H<sub>2</sub>CaO<sub>2</sub>IBr in Cm by ML-hybrid DFT (HSE06) -> estimated bandgap 5.0 eV
LaGa0.75Sc0.25O3/PbTiO3 on SrTiO3(001) by an ML model of a dielectric-dependent hybrid + spin-orbit coupling (remark: this method failed a lab check) -> E<sub>c</sub>(PbTiO<sub>3</sub>) - E<sub>c</sub>(LaGa<sub>0.75</sub>Sc<sub>0.25</sub>O<sub>3</sub>) -3.0 eV